These calculated values have been blurred a little, so none is exact

Calculations on Mg substituting for Hf paired with a single S atom replacing O at nearest-neighbour distance in baddeleyite-type HfO2 with approximate HSE06 (remark: Mg_Hf–S_O(+6) may not be converged; Mg_Hf–S_O(+4) may not be converged) yield a thermodynamic charge transition level (+6/+4) from the valence band of 0.95 eV.

With approximate HSE06, we obtain for a complex of Be substituting for Si and substitutional F on the C sublattice in 4H-SiC a binding energy with the Fermi level at the valence band's top of 3.15 eV.